Approximate values: calculated results with some random noise added.

Question: For La_i diffusion in hexagonal GaN (#186, wurtzite, q = +3) (remark: In r2SCAN a form with the displaced host atom further from the guest, or the host further rearranged, lies up to 0.8 eV below the lowest compact form), what is the upper bound on the migration barrier (in all three dimensions) in approximate r²SCAN? Answer: 1.31 eV.
Modelling substitutional Te on the P site at the In0.5Al0.5P/In0.5Ga0.5P(001) interface (sheet concentration of 1.55×10¹⁴ atoms/cm²) with approximate r²SCAN, one finds that the energy relative to the main interface site (in place of P, in the interior of In0.5Al0.5P) is about 0.08 eV.
Approximate HSE06 predicts the transition level above valence band (0/-2) for Mg_Al–Mg_Al in rhombohedral LaAlO3 (remark: the host may rearrange around Mg_Al–Mg_Al(0)) to be 0.82 eV.
As for Cu_i at the Si/Si0.75Ge0.25(001) heterointerface (sheet concentration of 0.83×10¹⁴ atoms/cm²) (remark: the alloy is an ordered stand-in), the segregation energy (from the interior of Si) with approximate r²SCAN comes out at 0.0 eV.
